Machine-learning estimates, not calculations

| compound | system | method | migration barrier [eV] |
|---|---|---|---|
| θ-Al2O3 | W(i) migration, net charge +4 | ML-r²SCAN | 1.7 |
| ordered crystalline InGaZnO4 | Ar(i) migration, net charge 0 | ML-predicted HSE | 0.96 |